Surrogate-model predictions

compound  method  work per unit area to separate the interface into two free surfaces [J/m^2]
YCo₅(0001) [P6/mmm] deposited on NbAs₂(001) [C2/m]  ML-r2SCAN+rVV10  3.55